1. BaFe5B6S4 (P-1): ML-r2SCAN meta-GGA universal anisotropy index A^U 0.78